Estimates, from a fitted model

compound | ML-estimated lattice thermal conductivity [W/(m K)]
GeBi3KTe7 = 0.44
KTmGeS4 = 1.5
Ga0.2Cu2Ge0.8Se3 = 2.1
Ca-Pd-Sn compound CaPd2Sn2 = 1.9
zirconium cobalt iridium arsenide ZrCo0.9Ir0.1As = 9
Ce0.91Fe4Sb2.394Bi9.576 = 0.9
Rb5GeAs3 = 0.47
Tl4Cu2HgGeTe10 = 0.36
As2FeTe = 4.5
Pr-Mg-Co compound PrMg2Co9 = 4.9
Ba-Bi-Sr compound BaBi2Sr2 = 1.4
Y2TeMo = 5.3
barium strontium arsenide BaSr2As2 = 1.7
potassium tin antimonide K2Sn3Sb3 = 1.1
Ge0.2Te0.44Pb0.56Se0.8 = 0.41
SrMg2P2 = 6.4
trigonal PbSi4Te7 (P-3m1) = 1.0
Ho2S5Sn = 1.8
Tb-Cd-Ga compound Tb6CdGa5 = 3.1
GeSbSe3 = 1.1
RuSn3 = 1.8
thallium gold phosphide TlAuP = 2.0
In2SnTe4 = 0.63
ytterbium osmium iron antimonide Yb0.94Os0.7Fe3.3Sb12.07 = 1.2